# Surrogate-model predictions for real and hypothetical materials

[ML-r2SCAN and r2SCAN+rVV10] AlTlH2C16N8O4 (P-1): ionic permittivity = 1.8
[ML-r²SCAN] YCuAs2 (P4/nmm): resistivity times mean free path along worst axis = 214 ×10⁻¹⁶ Ω m²
[ML-r²SCAN] H6 Li1 Pt2 (C222_1): permittivity at 633 nm (ε2) = 3
[ML-r2SCAN shifted to the HSE06 gap] BaIrH5 (Pna21): refractive index at 589 nm = 2.2
[ML-r²SCAN] As8 Mn7 Ni8 Ta1 (R3m): cohesive energy = 4.2 eV/atom
[ML-r²SCAN] B2 K1 Nb1 O6 (Pmn2_1): size of hydrostatic d = 2.6 pC/N
[ML-r²SCAN] Al5 Si3 Sn5 Zr2 (F-43m): interband ε2 (3 eV) = 23
[ML-r2SCAN shifted to the HSE06 gap] Ce1 Li2 N4 U1 (I4_1/a): birefringence at 589 nm = 0.20
[ML-r2SCAN+rVV10] Br4 Mg1 Rb2 (Pnma): estimated least direct gap = 4.7 eV
[ML-r²SCAN] Nb1 Pd8 Ta2 (C2/m): states at Fermi level = 0.60 per eV per atom
[ML-r²SCAN] SrIn2Sn (P4/mmm): formation energy with spin-orbit coupling = -0.4 eV/atom
[ML-r²SCAN] Ge1 Re1 Ti1 (F-43m): net magnetic moment = 0.00 μB/atom